Machine-learning estimates for materials that may not exist (not calculations).

| crystal | space group | functional | predicted band gap Eg [eV] |
|---|---|---|---|
| MnBa2As2 | Ibam | ML-HSE06 | 1.42 |